Calculated results with some random noise added

According to approximate HSE06, Re on the W sublattice and substitutional O on the S site side by side in tungstenite (WS2) (space group P63/mmc) (remark: the donor level of Re_W is probably too deep) has a binding energy (positive if they attract) (Fermi level at the valence band's top) of 0.04 eV.

According to approximate HSE06, a nearest-neighbor pair of zirconium substituting for silicon and a sulfur atom occupying an oxygen site in α-quartz SiO2 (remark: the host may rearrange around S_O–Zr_Si(+2); S_O(+2) may not be converged; the host may rearrange around S_O(+2)) has a binding energy of the pair in charge state +2 of 2.11 eV.

According to approximate HSE06, In at a Sn site next to Na on the Sn site in α-SnO (space group P4/nmm) has an energy lowering upon pairing, In_Sn(-1) + Na_Sn(-1) + 2 h⁺ → In_Sn–Na_Sn(0) of 0.36 eV.

At the approximate HSE06 level, Zr replacing an Y atom next to an extra, interstitial O atom in bixbyite Y2O3 shows a pair binding energy at total charge +2 of -0.09 eV.

According to approximate HSE06, the 1NN complex of the Li interstitial with substitutional Cd on the Ga site in wurtzite GaN has an equilibrium binding energy at the valence band's top of 0.24 eV.

At the approximate HSE06 level, Zn at a site normally held by Al directly beside one Cl atom in place of a host O atom in alpha-Al2O3 (remark: the host may rearrange around Cl_O(-1)) shows a pair binding energy for a Fermi level at the conduction band's bottom of 0.32 eV.

According to approximate HSE06, a vacancy on the O sublattice with a single Zr vacancy as its nearest neighbour in HfZrO4 (space group Pc) (an ordered alloy) (remark: the host may rearrange around v_O–v_Zr(0); v_Zr(0) can rearrange into a lower defect; the host may rearrange around v_Zr(0); v_Zr can rearrange into a lower defect) has a binding energy, neutral complex from neutral partners of 6.08 eV.

According to approximate HSE06, Ag on Zn's site next to F on O's site in wurtzite ZnO (space group P63mc) has a complex binding energy with E_F at the valence band's top of 0.71 eV.

According to approximate HSE06, the Cd_Ga-H_i pair in cubic GaP has a Fermi-level-dependent binding energy at mid-gap of 0.5 eV.

At the approximate HSE06 level, an interstitial H atom and O on the N sublattice on neighbouring sites in β-Si3N4 shows a binding energy (positive if they attract) (O_N(+1) + H_i(+1) → O_N–H_i(+2)) of -0.92 eV.

According to approximate HSE06, Al on the Ti site paired with an Y_Ti substitution in anatase TiO2 has a stabilization energy of the pair in Al_Ti(-1) + Y_Ti(-1) → Al_Ti–Y_Ti(-2) of 0.18 eV.

According to approximate HSE06, the P_Si-V_Hf pair in zircon-type HfSiO4 (remark: P_Si–v_Hf can rearrange into a lower defect; v_Hf(-4) may not be converged) has a stabilization energy of the pair in P_Si(+1) + v_Hf(-4) → P_Si–v_Hf(-3) of 1.46 eV.